Estimates from a network trained on simulations for known or invented materials (not calculations)

CaSc2Cu3Pt9 (P4/mmm) | ML-r2SCAN | interband ε2 (5 eV) 7.29
IrAg2Zn8 (Immm) | ML-r2SCAN | interband ε2 (5 eV) 5.78